Approximate values from a learned model:

Calculations on PtGa2 on β-Ga2O3(010) with ML-r²SCAN with HSE06 band edges (remark: this method failed a lab check) yield a Schottky barrier height for electrons of 0.8 eV. With ML-r²SCAN with HSE06 band edges, we obtain for TiOs on AlN(000-1) (remark: this method failed a lab check) a Schottky barrier height for electrons of 2.7 eV. Calculations on YPd3 on AlGaAs2(110) with ML-r²SCAN with HSE06 band edges (remark: this method failed a lab check) yield a Schottky barrier height for electrons of 0.9 eV. Calculations on Pt5Ga3 on InP(001) with ML-r²SCAN with HSE06 band edges (remark: this method failed a lab check) yield a Schottky barrier height for electrons of 0.4 eV. Calculations on RhTe2 on ZnO(000-1) with ML-r²SCAN with HSE06 band edges (remark: this method failed a lab check) yield a Schottky barrier height for electrons of 1.7 eV. Calculations on NiGe on GaN(0001) with ML-r²SCAN with HSE06 band edges (remark: this method failed a lab check) yield a Schottky barrier height for electrons of 1.2 eV. Calculations on RhPb2 on N-terminated diamond(110) with ML-r²SCAN with HSE06 band edges (remark: this method failed a lab check) yield a Schottky barrier height for electrons of 2.2 eV. With ML-r²SCAN with HSE06 band edges, we obtain for V2Ga5 on diamond(110) (remark: this method failed a lab check) a Schottky barrier height for electrons of 4.3 eV. With ML-r²SCAN with HSE06 band edges, we obtain for La5Si3 on GaN(000-1) (remark: this method failed a lab check) a Schottky barrier height for electrons of 1.0 eV. Calculations on TiSb on In2AsP(001) with ML-r²SCAN with HSE06 band edges (remark: this method failed a lab check) yield a Schottky barrier height for electrons of -0.1 eV. Calculations on GdSi2 on O-terminated diamond(110) with ML-r²SCAN with HSE06 band edges (remark: this method failed a lab check; 4f levels left out) yield a Schottky barrier height for electrons of 2.7 eV. With ML-r²SCAN with HSE06 band edges, we obtain for NiAs2 on AlN(10-10) (remark: this method failed a lab check) a Schottky barrier height for electrons of 2.7 eV.